Machine-learning estimates for known or invented materials (not first-principles results):

We ran ML-r²SCAN+rVV10 on Ba2Pt3AuBi4 [P-4m2] and found that its ΔH_f is -0.66 eV/atom.
When Cd3Bi on amorphous ZrO2 is calculated with ML-r2SCAN (remark: a learned potential made the glass), the rigid work of separation is 0.45 J/m2.
When La5Al2Tl3F30 (10-10) [P6_3] (from the bulk band edges) is calculated with ML-r2SCAN, the valence band maximum below the vacuum level is 9.84 eV.
When the amorphous SiO2/HfO2 interface modified by an oxide layer of 75 at.% Rb and 25 at.% Ac on a cation basis is calculated with ML-r2SCAN (remark: a learned potential made the glass; this method failed a lab check; the HfO2 is largely crystalline), the V_t shift is -1.819 V.